# Machine-learning estimates for known or invented materials (not first-principles results)

We ran ML-DFT (r2SCAN) on magnesium manganese indium sulfide (Mg2MnIn3S8) (C2/m) and found that its estimated band-gap energy is 0.08 eV. When lithium thallium gallium oxide (Li3TlGa2O6) (P-31m) is calculated with ML-DFT (r2SCAN), the estimated band-gap energy is 2.26 eV.